Estimated by a model fitted to DFT

We ran estimated r2SCAN+rVV10 on Pm-3m Na3OCl(110) on P42/nmc HfO2(101) and found that its work of separation is 0.53 J m-2. We ran estimated r2SCAN+rVV10 on cubic LaNi2 (110) on TiSi2 (021) (Cmcm) and found that its work of separation is 3.39 J m-2. We ran estimated r2SCAN+rVV10 on cubic LaP (100) on orthorhombic CdP2 (100) and found that its work of separation is 0.74 J m-2. We ran estimated r2SCAN+rVV10 on cubic Ge (110) on cubic La2Zr2O7 (110) and found that its work of separation is 0.9 J m-2. We ran estimated r2SCAN+rVV10 on cubic YRh2 (100) on tetragonal ZrO2 (001) (remark: this method failed a lab check: work of separation) and found that its work of separation is 2.16 J m-2. We ran estimated r2SCAN+rVV10 on hexagonal Tc (0001) on hexagonal YGa2 (0001) and found that its work of separation is 3.28 J m-2. We ran estimated r2SCAN+rVV10 on cubic BaZrO3 (110) on tetragonal MgSiAs2 (101) and found that its work of separation is 1.19 J m-2. When cubic Rh (111) on cubic CdTe (100) is calculated with estimated r2SCAN+rVV10 (remark: this method failed a lab check: work of separation), the work of separation is 1.86 J m-2. We ran estimated r2SCAN+rVV10 on trigonal MgBr2 (0001) on monoclinic HfSe3 (10-1) and found that its work of separation is 0.23 J m-2. When tetragonal CuAl2 (211) on tetragonal Nb3Si2 (111) is calculated with estimated r2SCAN+rVV10, the work of separation is 3.49 J m-2. We ran estimated r2SCAN+rVV10 on orthorhombic PdGe (111) on rhombohedral RbLaO2 (0001) (remark: this method failed a lab check: work of separation) and found that its work of separation is 0.49 J m-2. We ran estimated r2SCAN+rVV10 on cubic LiI (111) on SnSe (010) (Cmcm) and found that its work of separation is 0.34 J m-2. When hexagonal Ti (10-11) on tetragonal Nb5Ge3 (110) is calculated with estimated r2SCAN+rVV10, the work of separation is 4.41 J m-2. We ran estimated r2SCAN+rVV10 on Ce (111) deposited on ZrO2 (101) (tetragonal zirconia structure) (remark: this method failed a lab check: a work of adhesion's change between two substrates) and found that its work of separation is 1.72 J m-2. We ran estimated r2SCAN+rVV10 on cubic CsHgF3 (100) on cubic KZnF3 (100) and found that its work of separation is 0.75 J m-2. We ran estimated r2SCAN+rVV10 on Cmcm Nb2B3(010) on Im-3m W(100) and found that its work of separation is 7.62 J m-2. When cubic ScPtSb (110) on cubic GaN (110) is calculated with estimated r2SCAN+rVV10, the work of separation is 2 J m-2. We ran estimated r2SCAN+rVV10 on hexagonal Ta4AlC3 (0001) on cubic V3Ge (100) and found that its work of separation is 4.5 J m-2. We ran estimated r2SCAN+rVV10 on tetragonal TaNi2 (110) on cubic Ge (100) (remark: this method failed a lab check: work of separation) and found that its work of separation is 2.72 J m-2. When rhombohedral Ba3P2O8 (0001) on orthorhombic Si2N2O (100) is calculated with estimated r2SCAN+rVV10, the work of separation is 0.67 J m-2. When cubic AgCl (100) on orthorhombic PbBi2S4 (001) is calculated with estimated r2SCAN+rVV10, the work of separation is 0.66 J m-2. When hexagonal Ti5Si3 (0001) on trigonal ZrS2 (0001) is calculated with estimated r2SCAN+rVV10 (remark: this method failed a lab check: work of separation), the work of separation is 2.12 J m-2. When Fd-3m LuRh2(111) on P63/mmc Ti(0001) is calculated with estimated r2SCAN+rVV10, the work of separation is 5.85 J m-2. When tetragonal MoB (001) on tetragonal Mo2B (101) is calculated with estimated r2SCAN+rVV10, the work of separation is 5.16 J m-2.